Estimated by a model fitted to DFT

compound; method; work of separation (WoS) [J m⁻²]
cubic zirconium nitride (100) grown on hexagonal tantalum disilicide (0001); ML-estimated r2SCAN+rVV10; 2.45